Surrogate-model predictions

Calculations on Hf atom at an interstitial site with charge +3 in ZnSe (zinc-blende) with ML-HSE06 yield a hopping barrier for long-range diffusion of 1.64 eV.

With estimated r2SCAN, we obtain for C substituting W and migrating via a W vacancy in W (bcc) a rate-limiting migration barrier of 1.88 eV.

Calculations on vanadium hopping between interstitial positions in Y<sub>2</sub>O<sub>3</sub> (yttrium oxide) (Ia-3) (bixbyite, +3 charge state) with surrogate r2SCAN yield a migration barrier of 1.8 eV.

With estimated r2SCAN, we obtain for S migration by the interstitial mechanism in GaAs (F-43m) (zinc-blende, charge +1) a migration barrier of 0.93 eV.

Calculations on Mo atom at an interstitial site, q = +1 in Sc2O3 (Ia-3) (bixbyite) with estimated HSE06 yield an activation energy for migration of 2.04 eV.

Calculations on Br_Te bound to a nearest-neighbour Te vacancy in charge state -1 in zinc-blende CdTe with ML-estimated HSE06 yield a migration barrier of 1.74 eV.

Calculations on As in interstitial configuration, q = +3 in GaP (F-43m) (zinc-blende) with surrogate r2SCAN yield a rate-limiting migration barrier of 1.47 eV.

Calculations on interstitial Y atoms with charge +3 in SiO2 (P3221) (α-quartz) with ML-predicted HSE06 yield a long-range migration barrier of 0.51 eV.